Estimates, from a fitted model

For each compound: ML-estimated highest phonon frequency [cm⁻¹]; ML-estimated mean atomic volume [Å³]; ML-estimated melting point [K]
RbCr(SiO3)2 1060 12.6 1771
PS2 635 24 659
YAl12C6N5 863 11.4 2143
Be3Tl2Cl8 594 25 577
LuAs3O9 985 13.6 1286
CaZrGe2O7 911 13.1 1820
RhPS 475 15.0 1758
Mn16O7 470 11.8 1625
Cu1.2Mn1.8TeSe3Cl 261 24 954
SbS 302 25 866
K2NaIn0.97Ce0.03F6 527 15.7 1351
Sm0.99Fe0.01VO4 871 14.0 2022
NdGdO3 592 15.0 2445
Sn0.95Ge0.05Cl2 275 27 496
WH3 1823 7.0 885
NiSe0.22S1.78 460 15.8 1161
EuICl 186 30 1043
Cs2LiFeCl6 326 27 761
LiK6Pt3IBr18 272 31 717
FeY(SmO3)2 657 13.0 2162
Na3Co4CuSi6O20 1066 11.8 1457
Zn2Pd7S2O7 615 12.7 1448
In0.78Ga0.22N 650 14.4 1701
Rh2W4O11 861 11.8 1560